Surrogate-model predictions

ML-predicted DFT-HSE06 predicts that Ta migration by the interstitial mechanism in CdTe (F-43m) (zinc-blende, charge +1) has a migration barrier of 1.09 eV.

estimated DFT-r2SCAN gives C migration by the vacancy mechanism in ZrSiO4 (I41/amd) (zircon-type, on O's site, paired with a vacancy of O, charge -2) a migration barrier of 3.89 eV.

surrogate DFT-HSE06 gives tungsten diffusing interstitially in YF3 (#62) (orthorhombic, q = +1) a migration barrier of 1.57 eV.

estimated DFT-r2SCAN gives P migration by the interstitial mechanism in BeO (P63mc) (wurtzite, charge +3) a migration barrier of 1.98 eV.

ML-estimated DFT-r2SCAN predicts that copper diffusing interstitially in GaP (#216) (zinc-blende, q = +2) has a migration barrier of 0.57 eV.